Surrogate-model predictions

Task: estimate the ML-HSE06 hybrid DFT result for an Ag–As defect pair (Ag_Hf–As_Hf) in monoclinic HfO2.
Answer: E_bind for (Ag_Hf-As_Hf)⁶⁻ formed from Ag_Hf³⁻ + As_Hf³⁻ (energy cost of separating the pair) -1.25 eV

Task: estimate the ML-HSE06 hybrid DFT result for a N–Sb defect pair (N_O–Sb_Al) in alpha-Al2O3.
Answer: E_bind for (N_O-Sb_Al)¹⁻ formed from N_O¹⁻ + Sb_Al⁰ (energy cost of separating the pair) 0.57 eV

Q: What does ML-predicted HSE06 hybrid DFT give for a P–Zn defect pair (P_Si–Zn_C) in 3C-SiC?
A: The E_bind for Fermi level in the middle of the gap (energy cost of separating the pair) is 1.53 eV.